Machine-learning estimates, not calculations

Crystal; Functional; Work of separation [J/m²]
Pnma Ir2Si(001) on Pnnm PtGe2(010); surrogate r²SCAN+rVV10; 2.7